- BaPb on amorphous Al2O3: ML-r²SCAN (remark: a learned potential made the glass) unrelaxed work of separation 1.55 J/m²
- MoTi gate electrode on a-Al2O3: ML-r²SCAN (remark: a learned potential made the glass) unrelaxed work of separation 3.28 J/m²
- AuPd gate electrode on a-ZrO2: ML-r²SCAN (remark: a learned potential made the glass) unrelaxed work of separation 0.85 J/m²
- crystalline W3Mo on amorphous ZrO2: ML-r²SCAN (remark: a learned potential made the glass) unrelaxed work of separation 2.93 J/m²
- crystalline ZnCr gate electrode on a-ZrO2, interfacial oxygen 2 nm⁻²: ML-r²SCAN (remark: a learned potential made the glass) unrelaxed work of separation 2.42 J/m²
- crystalline TiZrC2 gate electrode on a-HfO2: ML-r²SCAN (remark: a learned potential made the glass) unrelaxed work of separation 1.78 J/m²
- CdLa gate electrode on a-SiO2: ML-r²SCAN (remark: a learned potential made the glass) unrelaxed work of separation 2.03 J/m²
- Cr3Ag gate electrode on a-ZrO2, interfacial oxygen 2 nm⁻²: ML-r²SCAN (remark: a learned potential made the glass) unrelaxed work of separation 2.22 J/m²
- crystalline Nb3MoC4 on amorphous HfSiO4 with 4.5 O/nm² between them: ML-r²SCAN (remark: a learned potential made the glass) unrelaxed work of separation 1.60 J/m²
- Pb3Re gate electrode on a-Al2O3: ML-r²SCAN (remark: a learned potential made the glass) unrelaxed work of separation 0.25 J/m²
- Ru3Tl gate electrode on a-HfSiO4, interfacial oxygen 2 nm⁻²: ML-r²SCAN (remark: a learned potential made the glass) unrelaxed work of separation 0.87 J/m²
- crystalline W3In on amorphous HfSiO4: ML-r²SCAN (remark: a learned potential made the glass) unrelaxed work of separation 1.05 J/m²
- crystalline Au3V gate electrode on a-HfO2, interfacial oxygen 2 nm⁻²: ML-r²SCAN (remark: a learned potential made the glass) unrelaxed work of separation 2.21 J/m²
- crystalline PtC gate electrode on a-HfO2: ML-r²SCAN (remark: a learned potential made the glass) unrelaxed work of separation 1.87 J/m²
- NiTi gate electrode on a-HfO2: ML-r²SCAN (remark: a learned potential made the glass) unrelaxed work of separation 3.42 J/m²
- crystalline NiTc gate electrode on a-HfO2, interfacial oxygen 4.5 nm⁻²: ML-r²SCAN (remark: a learned potential made the glass) unrelaxed work of separation 2.51 J/m²
- Hf3Si on amorphous ZrO2: ML-r²SCAN (remark: a learned potential made the glass) unrelaxed work of separation 3.91 J/m²
- BaBi on amorphous ZrO2: ML-r²SCAN (remark: a learned potential made the glass) unrelaxed work of separation 1.72 J/m²
- largely disordered PtY gate electrode on a-ZrO2, interfacial oxygen 7 nm⁻²: ML-r²SCAN (remark: a learned potential made the glass) unrelaxed work of separation 3.87 J/m²
- Rh3W gate electrode on a-ZrO2: ML-r²SCAN (remark: a learned potential made the glass) unrelaxed work of separation 1.89 J/m²
- crystalline Ti3YN4 gate electrode on a-ZrO2: ML-r²SCAN (remark: a learned potential made the glass) unrelaxed work of separation 2.20 J/m²
- Ti3Sn gate electrode on a-Al2O3: ML-r²SCAN (remark: a learned potential made the glass) unrelaxed work of separation 1.63 J/m²
- crystalline WZrC2 gate electrode on a-HfO2: ML-r²SCAN (remark: a learned potential made the glass) unrelaxed work of separation 1.85 J/m²
- crystalline TaC gate electrode on a-HfSiO4: ML-r²SCAN (remark: a learned potential made the glass) unrelaxed work of separation 1.28 J/m²
- Ta3Y gate electrode on a-HfO2, interfacial oxygen 2 nm⁻²: ML-r²SCAN (remark: a learned potential made the glass) unrelaxed work of separation 3.52 J/m²
- In3Sn gate electrode on a-HfO2: ML-r²SCAN (remark: a learned potential made the glass) unrelaxed work of separation 0.46 J/m²
- crystalline W3YN4 gate electrode on a-ZrO2, interfacial oxygen 2 nm⁻²: ML-r²SCAN (remark: a learned potential made the glass) unrelaxed work of separation 3.70 J/m²
- La3Au gate electrode on a-ZrO2: ML-r²SCAN (remark: a learned potential made the glass) unrelaxed work of separation 3.77 J/m²
- Ga3Ag gate electrode on a-Al2O3: ML-r²SCAN (remark: a learned potential made the glass) unrelaxed work of separation 0.62 J/m²
- V3Ta gate electrode on a-Al2O3: ML-r²SCAN (remark: a learned potential made the glass) unrelaxed work of separation 3.20 J/m²
- crystalline Hf3NbN4 on amorphous Al2O3 with 7 O/nm² between them: ML-r²SCAN (remark: a learned potential made the glass) unrelaxed work of separation 4.44 J/m²
- Mo3Ba gate electrode on a-SiO2: ML-r²SCAN (remark: a learned potential made the glass) unrelaxed work of separation 2.09 J/m²